Machine-learning estimates for materials that may not exist (not simulated directly)

We ran ML-HSE06 on a substitutional Al impurity at the Mg site (AlMg) in Mg₂Si [Fm3̄m] (remark: further charges may be stable) and found that its (+/0) thermodynamic transition level above the valence band edge is 0.55 eV.

We ran ML-DD-RSH-CAM on a H interstitial (Hᵢ) in NaPO₃ [P1̄] (remark: further charges may be stable) and found that its (+/0) thermodynamic transition level above the valence band edge is 6.88 eV.

When Th on Ge's site in GeSi7 [R3m] is calculated with ML-r2SCAN with HSE06 band edges (remark: further charges may be stable), the (+/0) thermodynamic transition level above the valence band edge is 0.07 eV.

When a substitutional H impurity at the O site (HO) in Ta₂O₅ [C2/c] is calculated with ML-r2SCAN with HSE06 band edges (remark: further charges may be stable), the (+/0) thermodynamic transition level above the valence band edge is 4.34 eV.

We ran ML-r2SCAN+rVV10 with HSE06 band edges on a substitutional Al impurity at the Mg site (AlMg) in Mg₂HgCdS₄ [I4̄2m] (remark: further charges may be stable) and found that its (+/0) thermodynamic transition level above the valence band edge is 2.56 eV.

When a La self-interstitial (Laᵢ) in LaMnInS₃ [Pnma] is calculated with ML-HSE06 (remark: further charges may be stable), the (+/0) thermodynamic transition level above the valence band edge is 1.83 eV.

When a Li interstitial (Liᵢ) in HgCd₂Se₂S [Cmc2₁] is calculated with ML-r2SCAN+rVV10 with HSE06 band edges (remark: further charges may be stable), the (+/0) thermodynamic transition level above the valence band edge is 1.20 eV.

We ran ML-r2SCAN+rVV10 with HSE06 band edges on Zr on Y's site in YAgTe2 [P-421m] (remark: further charges may be stable) and found that its (+/0) thermodynamic transition level above the valence band edge is 0.75 eV.